Estimated by a model fitted to DFT

{"compound": "orthorhombic SrGd2O4 (100)/cubic BAs (111)A", "method": "ML-predicted r2SCAN+rVV10", "work of separation [J/m^2]": 0.73}
{"compound": "hexagonal LaCu2 (0001)/cubic GeTe (111)", "method": "ML-predicted r2SCAN+rVV10", "remark": "this method failed a lab check: work of separation", "work of separation [J/m^2]": 1.63}
{"compound": "monoclinic Co2Al9 (001)/tetragonal TiAl3 (001)", "method": "ML-predicted r2SCAN+rVV10", "work of separation [J/m^2]": 4.08}
{"compound": "orthorhombic YGe (010)/hexagonal C (0001)", "method": "ML-predicted r2SCAN+rVV10", "work of separation [J/m^2]": 0.75}
{"compound": "ZrSi2-type HfGe2 (001)/cubic Cu3Au (100)", "method": "ML-predicted r2SCAN+rVV10", "work of separation [J/m^2]": 2.84}
{"compound": "R-3 Mo3Te4(01-12) on P63/mmc AuSn(10-10)", "method": "ML-predicted r2SCAN+rVV10", "work of separation [J/m^2]": 0.73}
{"compound": "Fm-3m ZrN(100) on Fm-3m DyH2(111)", "method": "ML-predicted r2SCAN+rVV10", "work of separation [J/m^2]": 1.58}
{"compound": "hexagonal Hf (10-10)/tetragonal ZrO2 (100)", "method": "ML-predicted r2SCAN+rVV10", "remark": "this method failed a lab check: work of separation", "work of separation [J/m^2]": 2.15}
{"compound": "cubic Laves phase ZrW2 (111)/pyrite-type RuTe2 (111)", "method": "ML-predicted r2SCAN+rVV10", "remark": "this method failed a lab check: work of separation", "work of separation [J/m^2]": 3.78}
{"compound": "rock-salt GdSb (100)/fcc Cu (111)", "method": "ML-predicted r2SCAN+rVV10", "work of separation [J/m^2]": 1.88}
{"compound": "orthorhombic GeS (001)/rhombohedral B (01-12)", "method": "ML-predicted r2SCAN+rVV10", "work of separation [J/m^2]": 2.06}
{"compound": "cubic ScPd3 (100)/trigonal MgBr2 (0001)", "method": "ML-predicted r2SCAN+rVV10", "remark": "this method failed a lab check: work of separation", "work of separation [J/m^2]": 0.4}